Machine-learning estimates, not calculations

Compound, Method, Remark, Work of separation [J/m^2]
HfMo2(110) with a VH2(110) overlayer, surrogate r2SCAN+rVV10, -, 4.4
TaRuSb(110) with a Nb5Te4(110) overlayer, surrogate r2SCAN+rVV10, this method failed a lab check: work of separation, 1.5